Estimates for ideal, clean interfaces

* C2/m MgV2O6(10-1) on R-3 MgTiO3(0001): surrogate r²SCAN+rVV10 ideal work of separation (W_sep) 0.71 J/m^2
* R-3c Ti2O3(01-12) on P42/n Nb3Si(100): surrogate r²SCAN+rVV10 ideal work of separation (W_sep) 3.21 J/m^2
* RhSi (111) on an Ag (111) substrate: surrogate r²SCAN+rVV10 ideal work of separation (W_sep) 2.35 J/m^2
* Pm-3m RuAl(111) on P-3m1 CaMg2Bi2(0001): surrogate r²SCAN+rVV10 (remark: this method failed a lab check: work of separation) ideal work of separation (W_sep) 2.77 J/m^2
* TbMg (111) on a LiBr (100) substrate: surrogate r²SCAN+rVV10 (remark: this method failed a lab check: work of separation) ideal work of separation (W_sep) 0.66 J/m^2
* BaMg2P2 (10-11) on a Ba2PdF6 (111) substrate: surrogate r²SCAN+rVV10 ideal work of separation (W_sep) 0.71 J/m^2
* Nb2B3 (010) on an IrO2 (110) substrate: surrogate r²SCAN+rVV10 ideal work of separation (W_sep) 4.86 J/m^2
* P21/m Nb2Se3(10-1) on F-43m GaSb(110): surrogate r²SCAN+rVV10 (remark: this method failed a lab check: work of separation) ideal work of separation (W_sep) 0.3 J/m^2
* CrB4 (101) on an YIr2 (100) substrate: surrogate r²SCAN+rVV10 ideal work of separation (W_sep) 4.11 J/m^2
* I4/m Ba2CaWO6(110) on I4/mmm Ba2PbO4(001): surrogate r²SCAN+rVV10 ideal work of separation (W_sep) 2.16 J/m^2
* ScAs (100) on a WO3 (001) substrate: surrogate r²SCAN+rVV10 (remark: this method failed a lab check: work of separation) ideal work of separation (W_sep) 1.05 J/m^2
* Mo2C (101) on a TbVO4 (100) substrate: surrogate r²SCAN+rVV10 (remark: this method failed a lab check: work of separation) ideal work of separation (W_sep) 1.84 J/m^2